# A fitted model's guesses for known or invented materials

When the (0001) H surface [P6_3/mmc, no. 194] is calculated with ML-RPBE, the adsorption energy of H by RPBE is 0.72 eV. When a (100)-oriented surface of cesium cadmium vanadium selenide (Cs3CdVSe5) [C2/m, no. 12] is calculated with an ML model of the study of adsorption in HSE06 (starting from r2SCAN+rVV10's structures), the adsorption energy of S by HSE06 is 0.31 eV. We ran an ML model of the study of adsorption in HSE06+D4 (starting from r2SCAN+rVV10's structures) on a (110)-oriented surface of rubidium thallium mercury bromide (RbTl2HgBr5) [I4/mcm, no. 140] and found that its adsorption energy of CO by HSE06+D4 is -0.12 eV. When the (0001) surface of Co3Ni [P63/mmc] is calculated with ML-RPBE, the adsorption energy of CO by RPBE is -1.34 eV. When a (01-11)-oriented surface of vanadium bismuth oxide (VBi4O8) [P3, no. 143] is calculated with an ML model of the study of adsorption in HSE06 (starting from r2SCAN's structures), the adsorption energy of HCOO by HSE06 is -1.12 eV. We ran ML-RPBE on a (0001)-oriented surface of tantalum indium carbide (Ta8InC4) [R-3, no. 148] and found that its adsorption energy of H by RPBE is -1.05 eV. We ran ML-RPBE on the (0001) surface of TiCr3S6 [P6322] and found that its adsorption energy of N by RPBE is -0.01 eV. We ran ML-RPBE on a (111)-oriented surface of PuTa2Ru3 intermetallic [P4/mmm, no. 123] and found that its adsorption energy of H by RPBE is -0.74 eV. We ran an ML model of the study of adsorption in HSE06+D4 (starting from r2SCAN's structures) on the (101) BaVSi3O9 surface [Cc, no. 9] and found that its adsorption energy of H2O by HSE06+D4 is -1.36 eV. When a (10-10)-oriented surface of cobalt nickel phosphide (Co12NiP3) [P6_3/mmc, no. 194] is calculated with ML-RPBE, the adsorption energy of S by RPBE is -1.79 eV. When a (0001)-oriented surface of Ta3Ga2 intermetallic [R-3m, no. 166] is calculated with an ML model of the study of adsorption in HSE06+D4 (starting from r2SCAN+rVV10's structures), the adsorption energy of H by HSE06+D4 is -1.10 eV. We ran ML-r2SCAN meta-GGA on the (001) surface of La2TaVN5 [Cmc21] and found that its adsorption energy of H by r2SCAN is -0.83 eV. When a (120)-oriented surface of nickel zinc nitride (Ni26Zn8N9) [Amm2, no. 38] is calculated with an ML model of the study of adsorption in HSE06+D4 (starting from r2SCAN's structures), the adsorption energy of S by HSE06+D4 is -2.01 eV. When a (010)-oriented surface of strontium nickel zirconium sulfide (Sr2Ni2ZrS5) [C2/m, no. 12] is calculated with an ML model of the study of adsorption in HSE06 (starting from r2SCAN's structures), the adsorption energy of CO by HSE06 is -1.07 eV. When a (010)-oriented surface of scandium zinc nitride (Sc34Zn12N11) [Cmmm, no. 65] is calculated with ML-RPBE, the adsorption energy of COOH by RPBE is -2.25 eV. We ran an ML model of the study of adsorption in HSE06 (starting from r2SCAN's structures) on the (01-13) Si2Ti3N4 surface [P-3m1, no. 164] and found that its adsorption energy of OH by HSE06 is -1.29 eV. When the (001) surface of Be2SnSiP4 [I-4] is calculated with an ML model of the study of adsorption in HSE06+D4 (starting from r2SCAN's structures), the adsorption energy of S by HSE06+D4 is -1.38 eV. We ran ML-r2SCAN meta-GGA on the (100) surface of Hf5Se6Mn2 [P21] and found that its adsorption energy of H by r2SCAN is -0.76 eV. We ran ML-BEEF-vdW, on RPBE's structures on the (001) Pa2Sb3Te surface [P4mm, no. 99] and found that its adsorption energy of H by BEEF-vdW is 0.25 eV. We ran an ML model of the study of adsorption in HSE06 (starting from r2SCAN's structures) on the (11-23) Ag2SnTeO6 surface [R-3, no. 148] and found that its adsorption energy of NH3 by HSE06 is -1.23 eV. We ran an ML model of the study of adsorption in HSE06 (starting from r2SCAN's structures) on a (110)-oriented surface of Mg2Mn4Co3Pb3 intermetallic [P4mm, no. 99] and found that its adsorption energy of H by HSE06 is -0.69 eV. When a (0001)-oriented surface of PtCu intermetallic [P6_3/mmc, no. 194] is calculated with ML-r2SCAN meta-GGA, the adsorption energy of H by r2SCAN is -0.47 eV. We ran ML-RPBE on a (201)-oriented surface of strontium rhodium antimonide (SrRhSb) [P2_13, no. 198] and found that its adsorption energy of H by RPBE is -0.34 eV. We ran ML-r2SCAN meta-GGA on a (10-14)-oriented surface of scandium tin telluride (ScSnTe2) [R-3m, no. 166] and found that its adsorption energy of OOH by r2SCAN is 2.83 eV.